Estimated by a model fitted to DFT

4H-SiC [P63mc], B on C's site next to interstitial N / ML-hybrid DFT (HSE06) / E_bind for B_C^0 + N_i^+1 -> (B_C-N_i)^+1 (> 0 is attractive) 2.57 eV
theta-Al2O3, Sb incorporated on the Al sublattice complexed with C incorporated on the O sublattice / surrogate hybrid DFT (HSE06) (remark: shallow levels aren't counted) / (+2/+1) level relative to the valence band maximum 1.96 eV
ferroelectric orthorhombic HfO2, Na incorporated on the Hf sublattice complexed with N incorporated on the O sublattice / surrogate hybrid DFT (HSE06) (remark: shallow levels aren't counted) / acceptor ionization energy (0/-1) 2.48 eV